ML-DFT (r2SCAN) gives MgPd7Au2 (space group I4/mmm) a mean interband ε2 from 800 to 2500 nm of 43.5.